formula; theory; valence band lineup (As2Te3 measured from Rh2O3) [eV]
orthorhombic rhodium(III) oxide (010) covered by monoclinic arsenic telluride (001); ML-r2SCAN+rVV10 with HSE06 band edges; 0.95